About these data: all values are estimated by a machine-learned model of the named method and are neither calculated nor measured. Some random noise has been added.

The ML-predicted r2SCAN meta-GGA functional places the interface segregation energy (referenced to the dopant inside the semiconductor, negative if the best interface site attracts it) for an interface between Ni$_3$Ge (Cu3Au type) and Si (100) containing interstitial Ag (remark: an idealized interface) at -1.44 eV.
Based on ML-predicted r2SCAN meta-GGA, the segregation energy (minimum dopant energy over interface sites minus its energy within the semiconductor) for one Ru atom in an interstitial position at the boundary between Ge (100) and a film of ScGe (remark: an idealized interface) is estimated at -1.8 eV.
Based on ML-predicted r2SCAN meta-GGA, the interfacial segregation energy for interstitial Sc at the interface that SiGe (100) forms with La (remark: an idealized interface) is estimated at -2.3 eV.
Method: ML-predicted r2SCAN meta-GGA; property: energy of segregation (dopant at the optimal interface site minus dopant in the semiconductor); structure: an extra Pt atom between lattice sites where Nb meets Si (100) (remark: an idealized interface); value: -3.12 eV.
Q: What is the ML-predicted r2SCAN meta-GGA interface segregation energy (lowest-energy interface site minus semiconductor bulk site) for the Pt/Si (111) heterointerface hosting an extra Fe atom between lattice sites (remark: an idealized interface)? A: -1.64 eV.
The table lists the ML-predicted r2SCAN meta-GGA interfacial segregation energy (energy at the preferred interface site, taking the semiconductor interior as zero) for Bi at a site normally held by Si in the interfacial region of Mg/SiGe (110) (remark: an idealized interface) as about -1.67 eV.
The ML-predicted r2SCAN meta-GGA segregation energy (negative when the best interface site is more stable than a site inside the semiconductor) for the Ni$_2$Si/SiGe (100) interface with Se on the Si sublattice (remark: an idealized interface) is -1.8 eV.
For P occupying one Si site at the plane of contact between NiSb and Si (100) (remark: an idealized interface), the interface segregation energy (lowest-energy interface site minus semiconductor bulk site) expected from ML-predicted r2SCAN meta-GGA is -1.0 eV.
Q: What is the ML-predicted r2SCAN meta-GGA interface segregation energy for Ca$_5$Si$_3$ on Ge (111) with Bi on the Ge sublattice at the interface (remark: an idealized interface)? A: -1.1 eV.
Question: For interstitial Sc at the interface between IrO$_2$ (rutile type) and Si (110) (remark: an idealized interface), what is the interface segregation energy (referenced to the dopant inside the semiconductor, negative if the best interface site attracts it) in ML-predicted r2SCAN meta-GGA? Answer: -3.6 eV.
Using ML-predicted r2SCAN meta-GGA, we find that the segregation energy per atom (most stable interface position minus a position inside the semiconductor) for Mg substituting for Si at the interface that SiGe (100) forms with LaRh$_2$ (relaxed from COD 1539384) (remark: an idealized interface) is about -2.0 eV.
What does ML-predicted r2SCAN meta-GGA give for the segregation energy (best interface site versus semiconductor bulk, negative values favour pile-up) of the Al_Si substitutional defect at the interface that SiGe (110) forms with AuGa (remark: an idealized interface)? about -0.7 eV.
The interfacial segregation energy that ML-predicted r2SCAN meta-GGA assigns to the W interstitial at an interface site in the Pt (fcc)/Si (110) stack (remark: an idealized interface) is about -1.7 eV.
Method: ML-predicted r2SCAN meta-GGA; property: segregation energy (final minus initial energy as the dopant leaves the semiconductor interior for the best interface site); structure: a single Ru interstitial placed at the LaRh$_3$ (relaxed from COD 1539391)-on-Si (111) interface (remark: an idealized interface); value: -2.8 eV.
Based on ML-predicted r2SCAN meta-GGA, the solute segregation energy (energy with the dopant at its preferred interface site less that with it in the semiconductor) for a single vanadium interstitial located at the Si (111)/Pt$_2$Ga$_3$ boundary (remark: an idealized interface) is estimated at about -1.63 eV.
Modelling the Mo interstitial at the interface of WNi$_4$ on Si (110) (remark: an idealized interface) with ML-predicted r2SCAN meta-GGA, one finds that the interface segregation energy (lowest-energy interface site minus semiconductor bulk site) is -2.42 eV.
